Estimates, from a fitted model

Columns: ML-estimated electrical resistivity [μΩ·cm]; ML-estimated mean atomic volume [Å³]
PrCuAs is 100 20.6
PrB12 is 13.7 8.36
Ca3Zn7 is 22.2 21.0
TaGeP is 103 15.69
Ca2Mg3Cu9As7 is 88 16.79
MgPd4In is 18.3 15.82
WSi is 46.6 13.92
Er10Cd3Ru is 115 26.9
cubic Mo0.9W0.1N0.98 (Fm-3m) is 50 10.07
Mn3Ge0.7N0.3 (P63/mmc) is 212 12.60
Co3Ge is 33.9 11.36
CePdIn3.55Zn0.45 is 40.4 22.8
LaPrAsO is 125 22.7
RbYb(FeAs)4 is 228 19.27
LuCoAl4Ge2 is 41.1 17.73
TaGeCo is 175 14.20
GeIrRu is 206 14.08
CeCrSb3 is 120 24.8
Al2Mo6Se6 is 110 20.5
CoAu is 17.2 14.13
orthorhombic Yb4Ir2C5 (Pmm2) is 138 14.66
Pr(Ge3Rh)4 is 196 17.60
HfZrTiNbC4 is 49.6 11.81
GdNiMg is 60 21.1
Ca3Ru2P3 is 86 19.67
Tm(FeSi)2 is 94 14.91
CrAs2 is 156 16.08
Yb2Co0.01Pt1.99Pb is 25.1 21.9
ZrOsBi is 171 20.8
Mn5Sn3 is 185 17.61
Zr6Al2Ge4Se3S4 is 66 18.49
Rh0.8Pb2.2 (I4/mcm) is 75 23.8